At the ML-r²SCAN+rVV10 level, melt-quenched amorphous Ta$_{25.6}$Mg$_{3.1}$Ba$_{2.2}$O$_{69.2}$ (remark: a learned potential made the glass) shows an elastic modulus (E) of 89 GPa. According to ML-r²SCAN, a-CuTaB (atomic ratio Cu:Ta:B = 62:23:15) (remark: a learned potential made the glass; the modulus is about 15% above a fully relaxed glass's) has an elastic modulus (E) of 129 GPa. According to ML-r²SCAN+rVV10, amorphous Al39Ni33P19Na9 oxide (remark: a learned potential made the glass) has an elastic modulus (E) of 91 GPa. According to ML-r²SCAN+rVV10, melt-quenched amorphous Mg$_{21}$Ga$_{17.4}$Zn$_{7.3}$O$_{54.3}$ (remark: a learned potential made the glass) has an elastic modulus (E) of 111 GPa. At the ML-r²SCAN level, amorphous C56B28La16 (remark: a learned potential made the glass; the modulus is about 15% above a fully relaxed glass's) shows an elastic modulus (E) of 123 GPa. According to ML-r²SCAN+rVV10, melt-quenched amorphous Al$_{23.2}$Ga$_{16.8}$O$_{60}$ (remark: a learned potential made the glass) has an elastic modulus (E) of 140 GPa. According to ML-r²SCAN+rVV10, melt-quenched amorphous Si–Al–B–O–N (28.1 at.% Si, 7.3 at.% Al, 3.1 at.% B, 40.6 at.% O and 20.9 at.% N) (remark: a learned potential made the glass) has an elastic modulus (E) of 128 GPa. According to ML-r²SCAN+rVV10, amorphous Al48Hf30Si22 oxide (remark: a learned potential made the glass) has an elastic modulus (E) of 127 GPa. According to ML-r²SCAN, a-TiPtCo (atomic ratio Ti:Pt:Co = 52:44:4) (remark: a learned potential made the glass; the modulus is about 15% above a fully relaxed glass's) has an elastic modulus (E) of 118 GPa. According to ML-r²SCAN+rVV10, amorphous As26B8Te66 (remark: a learned potential made the glass) has an elastic modulus (E) of 19.7 GPa. At the ML-r²SCAN+rVV10 level, amorphous Hf82Zr9Ti9 oxide (remark: a learned potential made the glass) shows an elastic modulus (E) of 148 GPa. According to ML-r²SCAN+rVV10, amorphous Nb61B39 at 2.254 g/cm³ (remark: a learned potential made the glass) has an elastic modulus (E) of 225 GPa. According to ML-r²SCAN+rVV10, amorphous In18Ge6Se45Te31 (remark: a learned potential made the glass) has an elastic modulus (E) of 23.0 GPa. According to ML-r²SCAN+rVV10, amorphous Hf87Si13 oxide (remark: a learned potential made the glass) has an elastic modulus (E) of 139 GPa. At the ML-r²SCAN+rVV10 level, melt-quenched amorphous GeAsTeS (atomic ratio Ge:As:Te:S = 36:13:10:41) (remark: a learned potential made the glass) shows an elastic modulus (E) of 26.5 GPa. At the ML-r²SCAN+rVV10 level, amorphous S34Ge6Se55Te5 (remark: a learned potential made the glass) shows an elastic modulus (E) of 11.3 GPa. At the ML-r²SCAN+rVV10 level, melt-quenched amorphous Ge$_{22.7}$Si$_{10.7}$O$_{66.7}$ (remark: a learned potential made the glass) shows an elastic modulus (E) of 50.0 GPa. At the ML-r²SCAN level, a-FeYMo (atomic ratio Fe:Y:Mo = 76:18:6) (remark: a learned potential made the glass; the modulus is about 15% above a fully relaxed glass's) shows an elastic modulus (E) of 93 GPa. According to ML-r²SCAN+rVV10, melt-quenched amorphous Hf$_{23.3}$Si$_7$Mg$_{4.5}$O$_{65.2}$ (remark: a learned potential made the glass) has an elastic modulus (E) of 130 GPa. At the ML-r²SCAN+rVV10 level, amorphous Ga47Hf36Fe17 oxide (remark: a learned potential made the glass) shows an elastic modulus (E) of 120 GPa. At the ML-r²SCAN+rVV10 level, melt-quenched amorphous Sn$_{22.1}$Zn$_{12.6}$In$_{3.4}$O$_{61.9}$ (remark: a learned potential made the glass) shows an elastic modulus (E) of 119 GPa. According to ML-r²SCAN+rVV10, melt-quenched amorphous Zn$_{17.7}$Si$_{12.3}$In$_{11.1}$O$_{58.9}$ (remark: a learned potential made the glass) has an elastic modulus (E) of 88 GPa. According to ML-r²SCAN+rVV10, melt-quenched amorphous GeTeS (atomic ratio Ge:Te:S = 4:80:16) (remark: a learned potential made the glass) has an elastic modulus (E) of 18.6 GPa. At the ML-r²SCAN level, a-TiCu (atomic ratio Ti:Cu = 66:34) (remark: a learned potential made the glass; the modulus is about 15% above a fully relaxed glass's) shows an elastic modulus (E) of 94 GPa. According to ML-r²SCAN+rVV10, amorphous Zr67Zn33 oxide (remark: a learned potential made the glass) has an elastic modulus (E) of 127 GPa. At the ML-r²SCAN+rVV10 level, amorphous Si17In14As4Se65 (remark: a learned potential made the glass) shows an elastic modulus (E) of 17.9 GPa. According to ML-r²SCAN+rVV10, melt-quenched amorphous GaCN (atomic ratio Ga:C:N = 56:15:29, 2.580 g/cm3) (remark: a learned potential made the glass) has an elastic modulus (E) of 188 GPa. At the ML-r²SCAN+rVV10 level, melt-quenched amorphous In$_{15.3}$Sn$_{13.8}$La$_{5.6}$Bi$_{2.6}$O$_{62.8}$ (remark: a learned potential made the glass) shows an elastic modulus (E) of 102 GPa. According to ML-r²SCAN, a-ZrCoSiB (atomic ratio Zr:Co:Si:B = 54:25:14:7) (remark: a learned potential made the glass; the modulus is about 15% above a fully relaxed glass's) has an elastic modulus (E) of 107 GPa. At the ML-r²SCAN+rVV10 level, melt-quenched amorphous Bi$_{36}$Al$_4$O$_{60}$ (remark: a learned potential made the glass) shows an elastic modulus (E) of 43.6 GPa. At the ML-r²SCAN+rVV10 level, melt-quenched amorphous Zn$_{25.4}$Sn$_{14}$In$_3$O$_{57.7}$ (remark: a learned potential made the glass) shows an elastic modulus (E) of 110 GPa. According to ML-r²SCAN, a-ZnWAuB (atomic ratio Zn:W:Au:B = 49:34:11:6) (remark: a learned potential made the glass; the modulus is about 15% above a fully relaxed glass's) has an elastic modulus (E) of 121 GPa.